Machine-learning estimates, not calculations

We ran ML-predicted r2SCAN on the C_Te-V_Te pair in charge state 0 in ZnTe (zinc-blende) and found that its migration barrier is 1.91 eV.
We ran ML-estimated HSE06 on the Al_In-Ti_In complex in zinc-blende InP and found that its binding energy (positive if they attract) (between neutral defects) is -0.03 eV.